Surrogate-model predictions

film of tetragonal MoSi2 (101) on cubic SrS (100) | estimated r2SCAN+rVV10 (remark: this method failed a lab check: work of separation) | ideal work of separation 0.9 J m⁻²
Ta (110) on top of TiSi (001) | estimated r2SCAN+rVV10 (remark: this method has passed no lab check, and failed one on pairs that react) | ideal work of separation 3.9 J m⁻²
film of trigonal Ti6O (0001) on B2 SmRh (111) | estimated r2SCAN+rVV10 | ideal work of separation 3.91 J m⁻²
Fd-3m LaNi2(111) on Fd-3m Pd13Te3(111) | estimated r2SCAN+rVV10 | ideal work of separation 3.38 J m⁻²